## LaSmAs2O8 (Pmn21)
ML-r2SCAN+rVV10 results
electron effective mass: 0.56 m_e

## K2Li2PaCrO6 (Cmm2)
ML-r2SCAN+U results
electron effective mass: 14.5 m_e

## K2BaSiTe4 (I-42m)
ML-r2SCAN+rVV10 results
electron effective mass: 0.44 m_e

## YBi2InO6 (P21/c)
ML-r²SCAN results
electron effective mass: 0.95 m_e

## Ba2Sr2TaNbAl2O12 (I4/m)
ML-HSE06 with spin-orbit coupling where it matters, over all directions results
electron effective mass: 1.19 m_e

## C12H16N2O2S (P-1)
ML-r2SCAN+rVV10 results
electron effective mass: 6.5 m_e

## CsK7Ca4I8Cl8 (I4/mmm)
ML-r2SCAN+rVV10 results
electron effective mass: 0.50 m_e

## In3GaSeS5 (R3m)
ML-r2SCAN+rVV10 results
electron effective mass: 0.195 m_e

## LiCoBO3 (P-1)
ML-r2SCAN+U results
electron effective mass: 19.2 m_e

## dipotassium carbonate (K2CO3) (P63/mmc)
ML-r²SCAN results
electron effective mass: 0.64 m_e

## NaCs5ZnTe4 (R3m)
ML-r2SCAN, over all directions results
electron effective mass: 0.33 m_e

## potassium magnesium phosphate (KMgPO4) (Pna21)
ML-r²SCAN results
electron effective mass: 0.52 m_e

## In2W3O10(TeO3)2 (C2/c)
ML-r²SCAN results
electron effective mass: 3.9 m_e

## K3(B12H12)Cl (P21)
ML-r²SCAN results
electron effective mass: 0.63 m_e

## Li2Ni3F8 (C2/m)
ML-r²SCAN results
electron effective mass: 13.4 m_e

## CaLaMgNbO6 (C2/c)
ML-r2SCAN+U results
electron effective mass: 2.26 m_e

## Nb2AsS6F (P2)
ML-HSE06 with spin-orbit coupling where it matters, over all directions results
electron effective mass: 1.05 m_e

## ZnV5(PO4)4 (C2/m)
ML-r2SCAN+U results
electron effective mass: 0.63 m_e

## AuScSeS (P3m1)
ML-HSE06 with spin-orbit coupling where it matters, over all directions results
electron effective mass: 0.78 m_e

## Bi3O4Cl (I4122)
ML-r2SCAN+rVV10 results
electron effective mass: 0.52 m_e

## Ba2(SO4)2·H2O (P1)
ML-r²SCAN results
electron effective mass: 0.54 m_e

## CaBeTlFeAsI10 (P-1)
ML-r2SCAN+rVV10 results
electron effective mass: 3.9 m_e

## CaScF5 (Immm)
ML-r²SCAN results
electron effective mass: 3.7 m_e

## Mn3ZnCr12Co2O24 (P-1)
ML-r2SCAN+U results
electron effective mass: 3.4 m_e